Surrogate-model predictions

Q: What does ML-predicted r2SCAN+rVV10 give for YB2(10−11) with a Ce(111) overlayer (remark: this method has passed no lab check, and failed one on pairs that react)?
A: The interfacial work of separation is 2.44 J m⁻².